Values estimated by a neural network for known or invented materials.

Task: estimate the ML-r2SCAN+rVV10 result for NbSe2 (0001) (P6_3/mmc)/ScPt (111) (Pm-3m) (remark: this method failed a lab check).
Answer: interfacial work of separation 1.96 J/m2

Q: What does ML-r2SCAN+rVV10 give for BiOI (001) (P4/nmm)/MgO (100) (Fm-3m) (remark: this method failed a lab check)?
A: The interfacial work of separation is 0.29 J/m2.

Task: estimate the ML-r2SCAN+rVV10 result for YPt3 (100) (Pm-3m)/V3Si4 (110) (Immm) (remark: this method failed a lab check).
Answer: interfacial work of separation 4.45 J/m2

Q: What does ML-r2SCAN+rVV10 give for Ho (10-11) (P6_3/mmc)/YAsTe (001) (Pnma) (remark: this method failed a lab check)?
A: The interfacial work of separation is 2.21 J/m2.